Q: What does ML-r²SCAN+rVV10 with HSE06 band edges give for a Eu substitutional on Sr (Eu_{Sr}) in tetragonal Sr₄SbAsO in No. 107 (in the growth environment that most promotes this defect) (remark: further charges may be stable)?
A: The defect formation energy E^f for a mid-gap Fermi level is 0.02 eV.